# Approximate values from a learned model for known or invented materials (not first-principles results)

ScIn3 contact on ZnSe(001) by ML-r2SCAN meta-GGA -> interfacial energy γ -0.27 J/m2